Estimated by a model fitted to DFT

{"formula": "BaSe3(100) (P-42_1m) on a BaGeF6(11-20) (R-3m) substrate", "xc": "ML-predicted r²SCAN+rVV10", "work of separation [J/m²]": 0.27}
{"formula": "Ccce AuSn4(010) on Pm-3m PrHg(111)", "xc": "ML-predicted r²SCAN+rVV10", "work of separation [J/m²]": 2.1}